Estimates for ideal, clean interfaces

| crystal | theory | remark | work of separation [J/m²] |
|---|---|---|---|
| Pb(001) on ZrO2-ended BaZrO3(001) (cubic perovskite structure) | ML-estimated r2SCAN+rVV10 | this method failed a lab check: a work of adhesion's change between two substrates | 0.5 |
| P63/mmc PtSn(10-10) grown on P63/mmc Pm(0001) | ML-estimated r2SCAN+rVV10 | - | 2.8 |